Estimated by a model fitted to DFT

| formula | space group | system | method | result |
|---|---|---|---|---|
| Hf0.5Zr0.5O2 in hafnia's polar orthorhombic form, with Hf and Zr in alternate (001) planes | - | 1NN complex of interstitial Fe with Lu occupying one Zr site | ML-HSE06 | charge-conserving binding energy for Lu_Zr(-1) + Fe_i(+4) → Lu_Zr–Fe_i(+3) 0.89 eV |
| wurtzite BeO | P63mc | F on O's site next to interstitial Ni | ML-HSE06 | fixed-charge binding energy for F_O(-1) + Ni_i(-2) → F_O–Ni_i(-3) 1.51 eV |
| CaF2 | Fm-3m | Ti_Ca substitutional defect next to a single Cu atom replacing Ca | ML-estimated HSE06 | binding energy (positive if they attract) (between neutral defects) 3.6 eV |
| monoclinic ZrO2 | - | Ga in place of one Zr atom next to Te on the O site | surrogate HSE06 | pair binding energy for a Fermi level at the conduction band's bottom 1.4 eV |
| zircon-type ZrSiO4 | - | B_Zr-Sn_Zr complex | estimated HSE06 | energy released by the reaction B_Zr(+1) + Sn_Zr(0) → B_Zr–Sn_Zr(+1) 0.25 eV |
| zinc-blende GaSb | - | Ca occupying one Ga site and the F interstitial side by side | ML-estimated HSE06 | binding energy for all-neutral constituents 0.76 eV |
| 4H-SiC | - | one Si atom in place of a host C atom and a vacancy left by a missing C atom side by side | ML-predicted HSE06 | reaction energy gain for Si_C(0) + v_C(0) → Si_C–v_C(0) 1.21 eV |
| wurtzite AlN | - | C interstitial and Ga occupying one N site on neighbouring sites | ML-HSE06 | charge-conserving binding energy for Ga_N(+2) + C_i(+2) → Ga_N–C_i(+4) 0.54 eV |
| α-Al2O3 | R-3c | nearest-neighbor pair of an extra, interstitial Cu atom and In replacing an Al atom | surrogate HSE06 | binding energy (positive if they attract) (Fermi level at the conduction band's bottom) 0.55 eV |
| zinc-blende GaAs | F-43m | Ni-on-Ga substitution paired with interstitial H at nearest-neighbour distance | ML-HSE06 | E_B (neutral) 2.05 eV |
| β-Si3N4 | - | As_N-Nb_Si pair | ML-HSE06 | complex binding energy for total charge -2 1.16 eV |
| wurtzite ZnO | P63mc | complex of zirconium substituting for zinc and a chromium interstitial | ML-estimated HSE06 | binding energy associated with Zr_Zn(+2) + Cr_i(+1) → Zr_Zn–Cr_i(+3) -0.92 eV |
| bulk hexagonal BN | - | C in place of one N atom paired with a Co interstitial | ML-estimated HSE06 | binding energy associated with C_N(0) + Co_i(+1) → C_N–Co_i(+1) 2.26 eV |
| In0.5Ga0.5As, with In and Ga in alternate (001) planes (the real alloy is mostly random) | - | Be occupying one In site immediately neighbouring substitutional B on the In site | ML-predicted HSE06 | energy released by the reaction B_In(0) + Be_In(-1) → B_In–Be_In(-1) -0.2 eV |
| orthorhombic Si2N2O | - | 1NN complex of a single Mg atom replacing Si with P occupying one O site | estimated HSE06 | charge-neutral pair binding energy 3.03 eV |
| Si-I | - | Si interstitial adjacent to substitutional N on the Si site | estimated HSE06 | defect-pair binding energy for N_Si(-1) + Si_i(0) → N_Si–Si_i(-1) 3.81 eV |
| low quartz (SiO2) | - | nearest-neighbour configuration of the Si interstitial and Y at a site normally held by Si | ML-estimated HSE06 | fixed-charge binding energy for Y_Si(-1) + Si_i(+2) → Y_Si–Si_i(+1) 3.43 eV |
| cubic BAs | - | nearest-neighbor pair of Zr substituting for B and Hf substituting for B | ML-predicted HSE06 | fixed-charge binding energy for Hf_B(+1) + Zr_B(+1) + 2 e⁻ → Hf_B–Zr_B(0) -0.11 eV |
| hexagonal La2O3 | - | C on La's site next to interstitial O | estimated HSE06 | binding energy of the complex formed via C_La(+1) + O_i(-2) → C_La–O_i(-1) 1.36 eV |
| diamond | - | In on the C site paired with a S atom occupying a C site | surrogate HSE06 | binding energy of the complex formed via In_C(-1) + S_C(+1) → In_C–S_C(0) 1.4 eV |
| zinc-blende ZnS | F-43m | B on Zn's site next to Mg on Zn's site | ML-HSE06 | binding energy at E_F = mid-gap 0.13 eV |
| monoclinic HfO2 | P21/c | Ti occupying one Hf site directly beside an interstitial Cu atom | ML-predicted HSE06 | binding energy for Ti_Hf(0) + Cu_i(+1) → Ti_Hf–Cu_i(+1) 0.41 eV |
| wurtzite GaN | P63mc | Na_Ga-C_i complex | estimated HSE06 | charge-conserving binding energy for Na_Ga(-2) + C_i(+2) → Na_Ga–C_i(0) 3.1 eV |
| cubic Y2O3 | Ia-3 | Hf on Y's site next to I on O's site | ML-predicted HSE06 | binding energy associated with Hf_Y(+1) + I_O(+1) → Hf_Y–I_O(+2) 0.09 eV |
| diamond-cubic Ge | Fd-3m | nearest-neighbour pair of the Cu interstitial and Bi at a site normally held by Ge | estimated HSE06 | neutral complex dissociation energy -0.04 eV |
| rhombohedral LaAlO3 | R-3c | V_La defect with substitutional Sb on the Al site as its nearest neighbour | ML-predicted HSE06 | energy gain upon Sb_Al(+2) + v_La(+1) → Sb_Al–v_La(+3) 0.21 eV |
| hafnon, HfSiO4 | - | Nb on Si's site next to Ta on Si's site | ML-HSE06 | binding energy with pair and constituents neutral 0.87 eV |
| bixbyite In2O3 | - | Re_In-F_i pair | ML-estimated HSE06 | binding energy of the pair in charge state +2 1.12 eV |
| 2H-MoS2 | P63/mmc | Ba on Mo's site next to C on S's site | ML-predicted HSE06 | defect-pair binding energy for Ba_Mo(-1) + C_S(-1) → Ba_Mo–C_S(-2) 0.89 eV |
| zinc-blende ZnSe | - | Al in place of one Zn atom next to a Ge atom occupying a Zn site | ML-estimated HSE06 | neutral-state association energy 0.2 eV |
| rutile GeO2 | - | In-on-Ge substitution and H at an interstitial site on neighbouring sites | estimated HSE06 | binding energy (positive if they attract) (between neutral defects) 3.99 eV |
| SiGe, ordered as zinc blende (the real alloy is random) | - | Mg_Ge-V_Ge pair | estimated HSE06 | fixed-charge binding energy (q = -3) 0.28 eV |